ML-r2SCAN meta-GGA predicts that a (001) slab of FeNb3O9 (iron niobium oxide) [P2_1/m] has a surface energy γ of 0.64 J/m2. ML-r2SCAN meta-GGA gives a (0001) slab of Na2CuIn2 intermetallic [R-3m] a workfunction of 2.22 eV.